Surrogate-model predictions

Task: estimate the estimated HSE06 result for a complex of B on the Ga site and F replacing an As atom in zinc-blende GaAs.
Answer: binding energy with pair and constituents neutral 0.47 eV

Q: What does ML-HSE06 give for Ga on the Si sublattice and N occupying one O site on neighbouring sites in HfSiO4 (I41/amd)?
A: The binding energy in the neutral charge state is 1.63 eV.

Task: estimate the ML-predicted HSE06 result for the P_Si-N_i pair in β-Si3N4.
Answer: pair binding energy for a Fermi level at the valence band's top -0.92 eV

Q: What does ML-predicted HSE06 give for indium substituting for cadmium paired with tantalum substituting for cadmium in zinc-blende CdTe?
A: The neutral binding energy is -0.19 eV.